Surrogate-model predictions

crystal	case	functional	binding energy in the neutral charge state [eV]
bixbyite Y2O3	Zn on Y's site next to a vacancy of Y	surrogate HSE06	1.36